Machine-learning estimates, not calculations

zinc-blende GaAs [F-43m], silicon at an arsenic site next to a beryllium interstitial / estimated HSE06 / binding energy of the pair in charge state +1: 0.95 eV
Si-I, Se_Si-Fe_i pair / ML-HSE06 / energy lowering upon pairing, Se_Si(0) + Fe_i(0) → Se_Si–Fe_i(0): 0.57 eV
wurtzite ZnO [P63mc], complex of C on the O site and a Zn_i interstitial / estimated HSE06 / complex binding energy for total charge +1: 2.03 eV
o-HfO2 [Pca21], Lu_Hf-V_O pair / ML-predicted HSE06 / binding energy of the pair in charge state 0: 0.51 eV
ceria (CeO2), interstitial Cl with the Cl_O substitutional defect as its nearest neighbour / ML-HSE06 / defect-pair binding energy for Cl_O(+1) + Cl_i(0) → Cl_O–Cl_i(+1): 0.35 eV
germanium, nearest-neighbor pair of interstitial Cu and a P atom occupying a Ge site / ML-predicted HSE06 / Fermi-level-dependent binding energy at the valence band's top: -0.31 eV
zinc-blende SiGe [F-43m], Se_Si-Zn_Ge pair, an ordered alloy / ML-predicted HSE06 / binding energy (Fermi level at mid-gap): 1.77 eV
alpha-quartz SiO2, Sc occupying one Si site paired with C on the O sublattice at nearest-neighbour distance / ML-estimated HSE06 / neutral-state association energy: 2.56 eV
monoclinic ZrO2 [P21/c], complex of Ti on the Zr site and a C_i interstitial / ML-estimated HSE06 / binding energy of the complex formed via Ti_Zr(0) + C_i(-2) → Ti_Zr–C_i(-2): 0.78 eV
β-Ga2O3, nearest-neighbour configuration of Hf occupying one Ga site and substitutional Ag on the Ga site / ML-estimated HSE06 / binding energy associated with Ag_Ga(-2) + Hf_Ga(+1) → Ag_Ga–Hf_Ga(-1): 0.98 eV
CuAu-type InGaAs2, Y_In-Zn_Ga complex, an ordered alloy / ML-predicted HSE06 / neutral complex dissociation energy: -0.02 eV
theta-Al2O3 [C2/m], complex of gallium at an aluminum site and rhenium on the aluminum site / ML-predicted HSE06 / neutral-state association energy: 0.03 eV
zinc-blende GaP, Mo at a Ga site paired with substitutional Ti on the Ga sublattice / estimated HSE06 / charge-conserving binding energy for Mo_Ga(+1) + Ti_Ga(+1) → Mo_Ga–Ti_Ga(+2): -0.21 eV
ZB InP, vacancy left by a missing In atom and a single I atom replacing P side by side / estimated HSE06 / equilibrium binding energy at the conduction band's bottom: 2.54 eV
wurtzite GaN, complex of Mo in place of one Ga atom and an Y atom occupying a Ga site / ML-HSE06 / binding energy of the complex formed via Mo_Ga(+1) + Y_Ga(0) → Mo_Ga–Y_Ga(+1): 0.18 eV
cubic diamond (C), O_i defect and As occupying one C site side by side / ML-HSE06 / binding energy at E_F = the conduction band's bottom: 2.71 eV